# Learned estimates of DFT results for real and hypothetical materials (not calculations)

With ML-DFT-r2SCAN, we obtain for ordered Hf0.5Ti0.5O2 (P212121) a static dielectric constant of 47.0.
Calculations on fcc Cu(111) deposited on monoclinic Ba2Bi2O5(100) with ML-r²SCAN+rVV10 (remark: this method failed a lab check) yield a work of separation of 0.84 J/m².
With ML-r²SCAN with HSE06's shift, we obtain for a-La2O3-Al2O3-CaO (molar ratio 75.7:11.2:13.1) (remark: a learned potential made the glass; this method failed a lab check) a predicted Tauc gap of 5.00 eV.
Calculations on Ba8Nb2Ir4O23 (P21) with ML-DFT-r2SCAN yield a shear modulus of 50 GPa.
Calculations on Fm-3m TiC(100) on F-43m ZnTe(110) with ML-r²SCAN+rVV10 (remark: this method failed a lab check) yield a work of separation of 0.53 J/m².
Calculations on BaAg2Au3 (P6/mmm) with ML-DFT-r2SCAN yield a plasma frequency of 5.46 eV.
Calculations on I41/amd Sn(110) on Pm-3m HoMg(111) with ML-r²SCAN+rVV10 (remark: this method failed a lab check) yield a work of separation of 2.70 J/m².
Calculations on the (100) surface of Mg4SiAs2O11 (Pmmm) (from the bulk band edges) with ML-r²SCAN+U yield an ionization potential of 7.90 eV.
Calculations on the AlGaAs (Al fraction 0.125)/In0.3125Al0.6875As0.25Sb0.75 heterojunction on a (001) GaAs substrate with ML-HSE06 + spin-orbit coupling (remark: this method failed a lab check) yield an electron barrier from the first layer into the second of -0.02 eV.
Calculations on ζ-Fe2N-type V2C(110) deposited on orthorhombic SrCO3(100) with ML-r²SCAN+rVV10 (remark: this method failed a lab check) yield a work of separation of 1.50 J/m².
With ML-DFT-r2SCAN, we obtain for Bi solute in Ag at 700 K a free energy of segregation to grain boundaries of -0.32 eV.
Calculations on ordered CaHf0.5Ti0.5P2 (P2/m) with ML-DFT-r2SCAN yield a predicted band gap of 0.00 eV.
Calculations on Cu solute in Au at 750 K with ML-DFT-r2SCAN yield a free energy of segregation to grain boundaries of -0.16 eV.
With ML-DFT-r2SCAN, we obtain for the (041) surface of ErFeP4 (Pbam) a surface energy of 1.24 J/m².
With ML-r²SCAN+rVV10, we obtain for a-C31Si69 (ρ = 1.830 g/cm³) (remark: a learned potential made the glass) a formation energy of 0.43 eV/atom.
Calculations on a neutral O vacancy defect in Cs8Ga2O7 (P21/c) (oxygen-rich environment) with ML-DFT-r2SCAN yield a formation energy of 4.14 eV.